Q: What does ML-r²SCAN give for Ni24Si3Ti in C2/m?
A: The estimated band gap is 0.0 eV.

Task: estimate the ML-optB86b-vdW result for rocksalt lithium iodide.
Answer: enthalpy of formation -1.2 eV atom⁻¹

Task: estimate the ML-r2SCAN+rVV10 result for a pair of Hf_La and La_Hf antisite defects in Bi5HfLa3 in P63/mcm (charge: 0).
Answer: energy cost of swapping two nearby atoms 2.5 eV

Task: estimate the ML-r²SCAN result for Fe3Ni2Sb4 in P63/mmc.
Answer: enthalpy of formation 0.0 eV atom⁻¹

Q: What does ML-r2SCAN+rVV10 give for AgCa2I8La in I4/mmm (remark: without LO-TO splitting)?
A: The maximum zone-center phonon frequency (no LO-TO splitting) is 182 cm-1.

Task: estimate the ML-r²SCAN result for Mn2Si2Ta in Pbcm.
Answer: estimated band gap 0.0 eV

Q: What does ML-r2SCAN with HSE06 band edges give for a Nb5Si3/GaSb(001) Schottky contact (remark: this method failed a lab check)?
A: The n-type Schottky barrier height is 0.4 eV.

Q: What does ML-r²SCAN give for Au5Sn on 3C-SiC(001)?
A: The γ_int is 0.9 J m-2.

Q: What does ML-HSE06 with spin–orbit coupling give for the interface of Ge with Si0.46875Ge0.5Sn0.03125 on GaAs(110) (remark: this method failed a lab check)?
A: The CBM of Si0.46875Ge0.5Sn0.03125 relative to Ge is -0.1 eV.

Q: What does ML-r²SCAN give for KN3Th2 in Pm?
A: The enthalpy of formation is -1.4 eV atom⁻¹.

Q: What does ML-r2SCAN+rVV10 give for Bi2Mg10Te7 in Cmc21?
A: The elastic shear modulus is 13 GPa.

Task: estimate the ML-r2SCAN with HSE06 band edges result for a ScRh/InAlAs2(110) Schottky contact (remark: this method failed a lab check).
Answer: n-type Schottky barrier height 0.4 eV

Task: estimate the ML-r2SCAN and r2SCAN+rVV10 result for F8InP in P21/m.
Answer: static relative permittivity 5.1

Task: estimate the ML-r2SCAN+rVV10 result for NaBH4 (sodium borohydride) in P42/nmc.
Answer: hole effective mass mh* 2.6 m₀

Task: estimate the ML-r2SCAN+U result for ScMoO3 in R-3.
Answer: elastic shear modulus 73 GPa

Q: What does ML-r²SCAN give for BaGeRuSc2 in P4/nmm?
A: The enthalpy of formation is -0.6 eV atom⁻¹.

Task: estimate the ML-r2SCAN+rVV10 result for Cu(111) (Fm-3m)/SrMg2As2(10-11) (P-3m1) (remark: this method failed a lab check).
Answer: ideal work of separation 1.2 J m-2

Task: estimate the ML-r2SCAN+rVV10 result for F10GdInZr in Pbca.
Answer: estimated band gap 6.3 eV

Q: What does ML-HSE give for a Cs vacancy defect (Vac_Cs) in AgCsGeS4Zn in I-4 (remark: further charges may be stable)?
A: The transition level ε(0/−) measured from the VBM is 0.2 eV.

Task: estimate the ML-r2SCAN+rVV10 result for Ag3Sn2Te4 in C2/c.
Answer: enthalpy of formation -0.1 eV atom⁻¹

Task: estimate the ML-r²SCAN result for amorphous Ta90Mn10 oxide (remark: a learned potential made the glass).
Answer: estimated electronic band gap taking tail states into account 3.3 eV

Q: What does ML-r²SCAN give for Sr2GeSnP4 in Cmm2 (temperature: 300)?
A: The isotropic average of the lattice thermal conductivity tensor at 300 K without isotopic disorder (phonon Boltzmann equation, r2SCAN meta-GGA) is 1.7 W/(m K).

Q: What does ML-r²SCAN give for the (0 0 1) AgNbO4 surface in C2/m?
A: The surface energy is 0.4 J m-2.

Task: estimate the ML-r²SCAN result for a neutral Ta vacancy defect (Vac_Ta) in InTaO4 (indium tantalate) in P2/c (at the Ta-rich extreme).
Answer: formation energy 16.1 eV